Approximate values from a learned model for possibly hypothetical materials (not simulated directly).

Calculations on Sr<sub>0.5</sub>Ca<sub>0.5</sub>SnO<sub>3</sub>/Sr<sub>0.5</sub>Pb<sub>0.5</sub>HfO<sub>3</sub>, pseudomorphic on KNbO<sub>3</sub>(001) with an ML model of a dielectric-dependent hybrid + SOC (remark: this method failed a lab check) yield a conduction band offset ΔE<sub>c</sub> (positive if lower in Sr<sub>0.5</sub>Ca<sub>0.5</sub>SnO<sub>3</sub>) of 0.71 eV.
With an ML model of the study of adsorption in HSE06 (starting from r2SCAN+rVV10's structures), we obtain for the (101) surface plane of Bi<sub>4</sub>CuS<sub>7</sub> in C2/m a ΔE<sub>ads</sub>(CO) at the HSE06 level of -0.26 eV.